Rough figures, taken from calculations and perturbed at random

approximate HSE06 hybrid DFT gives a defect pair of a H interstitial and Mg incorporated on the Si sublattice in 4H-SiC an association energy for (Mg_{Si}-H_{i})^-1 formed from Mg_{Si}^-2 + H_{i}^+1 (positive if bound) of 2.21 eV.